# Output of a DFT surrogate for possibly hypothetical materials (not simulated directly)

According to ML-DFT (r2SCAN), Ta dissolved in Al at 750 K has a grain boundary segregation free energy of -0.31 eV.

According to ML-hybrid DFT (HSE06), HgMg2Te3 (space group Cc) has an estimated band gap Eg of 2.08 eV.